Properties predicted by machine learning for known or invented materials (not calculations):

formula; symmetry; system; functional; result
orthorhombic NbO5Ta (100) surface; Pnma; -; ML-r²SCAN; adsorption energy of CO calculated with the r²SCAN functional -0.43 eV
tetragonal AgAl3Cu2RhSn (110) surface; P4mm; -; ML-BEEF-vdW, on RPBE's structures; H adsorption energy (BEEF-vdW) -0.12 eV
orthorhombic AgCoY (130) surface; Cmcm; -; ML-r²SCAN; adsorption energy of CO calculated with the r²SCAN functional -2.20 eV
tetragonal CePbZr6 (001) surface; P4/mmm; -; ML-r²SCAN; hydrogen adsorption energy calculated with the r²SCAN functional -1.03 eV
Y2Pd4InSn3; P-4m2; (112) surface; ML-BEEF-vdW, on RPBE's structures; N adsorption energy (BEEF-vdW) -0.18 eV
Sr2Zn4GaSi3; P4mm; (001) surface; ML-r²SCAN; fluorine adsorption energy calculated with the r²SCAN functional -2.42 eV
monoclinic GaGd2Ni2 (210) surface; P2/m; -; an ML model of the study of adsorption in HSE06+D4 (starting from r2SCAN's structures); ΔE_H* (HSE06+D4) -0.89 eV
monoclinic Ag31Al7La11Ru (10-1) surface; C2; -; ML-RPBE; RPBE adsorption energy of C 2.25 eV
monoclinic Li3Mg2MoO6 (001) surface; C2/m; -; ML-r²SCAN; adsorption energy of NH2 calculated with the r²SCAN functional -0.31 eV
Pd6PtZn2; P42/mnm; (301) surface; ML-RPBE; RPBE-calculated adsorption energy E_ads for CH3 0.90 eV
cubic MgAl2O4 (magnesium aluminate); Fd-3m; (100) slab; ML-RPBE; RPBE adsorption energy of N 2.56 eV
AgNi3S6; I41/amd; (001) surface; ML-RPBE; RPBE adsorption energy of H 0.01 eV
ZnRu6Rh; Cmmm; (221) surface; ML-RPBE; RPBE adsorption energy of C 1.40 eV
trigonal Ag2Na2Pb2RuTc (10-11) surface; P3m1; -; ML-r²SCAN; oxygen adsorption energy calculated with the r²SCAN functional -0.43 eV
tetragonal ZnSnAs2 (zinc tin arsenide); I-42d; (110) slab; an ML model of the study of adsorption in HSE06 (starting from r2SCAN's structures); HSE06 adsorption energy of S 0.15 eV
cubic Co7Ti (111) surface; Fm-3m; -; ML-r²SCAN; oxygen adsorption energy calculated with the r²SCAN functional -1.44 eV
tetragonal Ni2Te2V (001) surface; P4mm; -; ML-r²SCAN; hydrogen adsorption energy calculated with the r²SCAN functional 0.36 eV
tetragonal S5Sb2Zn (001) surface; I4/mcm; -; an ML model of the study of adsorption in HSE06 (starting from r2SCAN's structures); HSE06 adsorption energy of CO -0.14 eV
tetragonal CaRu2Ta (001) surface; P4/mmm; -; ML-RPBE; RPBE adsorption energy of C 2.56 eV
cubic CdO6Sr2Te (100) surface; Fm-3m; -; ML-r²SCAN; carbon adsorption energy calculated with the r²SCAN functional 4.00 eV
tetragonal CoLaO2 (100) surface; P4/mmm; -; ML-r²SCAN; adsorption energy of NH3 calculated with the r²SCAN functional -0.98 eV
rhombohedral Cs8O6Pa (11-20) surface; R-3; -; ML-r²SCAN; sulfur adsorption energy calculated with the r²SCAN functional -1.77 eV
tetragonal Tc2TiV2 (102) surface; P4/mmm; -; an ML model of the study of adsorption in HSE06 (starting from r2SCAN's structures); HSE06 adsorption energy of H -1.17 eV
cubic AlRhTiV (110) surface; F-43m; -; an ML model of the study of adsorption in HSE06+D4 (starting from r2SCAN+rVV10's structures); ΔE_S* (HSE06+D4) -3.09 eV
monoclinic BiGa5Li5SbTe2 (10-1) surface; Cm; -; ML-r²SCAN; chlorine adsorption energy calculated with the r²SCAN functional -1.46 eV
rhombohedral Ir8MgSr3 (11-20) surface; R3m; -; an ML model of the study of adsorption in HSE06+D4 (starting from r2SCAN's structures); ΔE_N* (HSE06+D4) -1.26 eV
ZrGeIn; P4/nmm; (211) surface; an ML model of the study of adsorption in HSE06 (starting from r2SCAN's structures); HSE06 adsorption energy of H -0.46 eV
orthorhombic In3Ni (011) surface; Pnma; -; ML-r²SCAN; adsorption energy of CO calculated with the r²SCAN functional -1.33 eV
triclinic C17H12N2O4 (11-1) surface; P-1; -; ML-BEEF-vdW, on RPBE's structures; adsorption energy ΔE_ads of OOH calculated with the BEEF-vdW functional 4.26 eV
orthorhombic AsGeTe (011) surface; Pnma; -; ML-RPBE; RPBE adsorption energy of H 0.26 eV
monoclinic O28Sc8Si7Sn (100) surface; Cm; -; an ML model of the study of adsorption in HSE06 (starting from r2SCAN's structures); HSE06 adsorption energy of S 1.14 eV
orthorhombic Al2Mg3Ni2 (010) surface; Cmmm; -; ML-r²SCAN; adsorption energy of NH3 calculated with the r²SCAN functional -0.68 eV